Estimates, from a fitted model

Columns: ML-estimated electrical resistivity [μΩ-cm]; ML-estimated room-temperature thermal conductivity [W/(m K)]; ML-estimated heat of formation [eV/atom]; ML-estimated bulk modulus K [gigapascals]; ML-estimated Debye temperature Θ_D [kelvins]
Hf4AlN3 is 102 12.5 -1.5 219 420
tantalum monohydride is 19.3 47.0 -0.18 201 347
B1 Cr3 Gd1 is 87 12.5 -0.17 125 419
Ge2 Ir1 is 56 18.0 -0.29 166 255
Al4 Ni3 Ta2 is 63 14.4 -0.54 175 392
Cu0.85Ni0.15 is 3.72 200 -0.01 148 363
Cu2 Gd3 is 121 7.2 -0.21 48.3 173
Sc2SnC is 39.5 23.7 -0.79 102 416
cobalt(II) telluride is 63 15.1 -0.20 81 266
Au2Pb0.8939Sn0.0571 is 41.2 17.9 -0.03 95 135
Ge2 Ni1 Zn2 is 24.6 31.9 -0.18 99 342
La11 Pd4 Sn9 is 204 1.08 -0.9 65 217
Ca5 Fe3 O1 [I4/mcm, No. 140] is 83 4.48 -0.55 40.5 276
YbInGa2 is 27.4 28.6 -0.45 61 215
Ce1 Pt2 is 92 9.7 -1.1 159 223
Ho2 Rh3 Si5 is 106 10.1 -1.0 158 388
Au1.4Ag2.6 [Fm-3m, No. 225] is 2.38 310 -0.03 128 205
Sm3HfLa0.2802C0.6538O0.025 is 136 1.34 -0.28 56 199
Ti4Ir1.95Ru0.05O is 272 3.49 -1.4 253 365
Pt2.1Ni0.9Te4 is 37.3 21.6 -0.29 67 204
Ca3 Co1 In3 O3 is 74 10.5 -1.7 72 296
LuInPt2 is 28.5 27.8 -0.9 140 204
H4 Pt3 is 24.3 34.0 0.09 166 265
C2 Cr2 Pd1 is 96 12.9 -0.06 209 480